Surrogate-model predictions

cubic cadmium sulfide (110) grown on beryllium sulfide (110) by ML-estimated r2SCAN+rVV10 -> ideal work of separation 0.4 J m-2
scandium monosulfide (100) grown on tantalum nitride (101̄1) (P6̄2m) by ML-estimated r2SCAN+rVV10 -> ideal work of separation 1.9 J m-2